## intermetallic Au₅AlBi (#123)
ML-r²SCAN results
width of the hyperbolic region: 0.000 eV

## intermetallic TiLa₂Au (#5)
ML-r²SCAN results
minimum unscreened plasma frequency: 1.45 eV

## Cs5Rb2Li3Sn4Bi6 (P3m1)
ML-r2SCAN shifted to the HSE06 gap + SOC results
refractive index n in the crystallographic c direction at λ = 589 nm: 3.31

## Sr₂Pd₄Ge₃Bi (#115)
ML-r²SCAN results
resistivity–mean free path product (ρλ): 15.4 ×10⁻¹⁶ Ω m²

## C5H15NTe6V2 (P-1)
ML-r2SCAN + SOC results
conduction-band spin-splitting coefficient α: 0.0000 eV Å

## Fe3SbSe6 (P21/m)
ML-HSE results
estimated electronic band gap Eg with SOC included: 0.33 eV

## intermetallic BaRh₄Cu₁₂ (#204)
ML-r2SCAN+rVV10 results
Im ε_inter at ħω = 3 eV: 12.6

## iridium germanide (Ir₂Ge₃) (#116)
ML-r²SCAN results
hole effective mass mh* in the (001) plane: 0.46 m₀

## intermetallic W₄Rh₅Cu (#47)
ML-r²SCAN results
√⟨v_F²⟩: 5.81 ×10⁵ m/s

## LuMgZn₁₁Ni₂Ir (#74)
ML-r²SCAN results
maximum magnetic moment on an individual atom: 0.232 μB

## iridium copper phosphide (Ir₆CuP₄) (#187)
ML-r²SCAN results
Im ε_inter at ħω = 0.75 eV: 28.5

## lithium strontium indium selenide (LiSrInSe₃) (#8), 300 K
ML-r2SCAN+rVV10 results
100 × τ_4ph⁻¹/τ_total⁻¹ for heat-carrying modes: 15.1

## intermetallic Ru₅RhAl₆ (#65)
ML-r²SCAN results
Im ε_inter at ħω = 3 eV: 11.5

## strontium lanthanum selenide (SrLa₄Se₅) (#46)
ML-r2SCAN+rVV10 results
Im ε_inter at ħω = 5 eV: 6.64

## MnPtSnO6 (P-31c)
ML-r2SCAN+U results
formation energy E_f calculated with spin–orbit coupling (SOC): -1.41 eV per atom

## TiPt5Ge (P4/mmm)
ML-r²SCAN results
A^U: 0.250